# ML estimates for possibly hypothetical materials (not simulated directly)

ML-r2SCAN+rVV10 with HSE06 band edges run on Na2Be3Zn2CdP6 [P2_1/m, no. 11], phosphorus interstitial, at the chemical potential limit most favorable to the defect (remark: further charges may be stable) finished: energy of defect formation with the Fermi level at the gap centre = 2.14 eV
ML-r2SCAN run on La2RhGa8 [P4/mmm, no. 123] finished: intraband plasma frequency = 4.74 eV
ML-HSE06 run on La4SiBiTe2 [P2/m, no. 10] finished: estimated bandgap energy = 0.00 eV
ML-r2SCAN run on Ca7Co8N8 [I4/mcm, no. 140] finished: estimated bandgap energy = 0.00 eV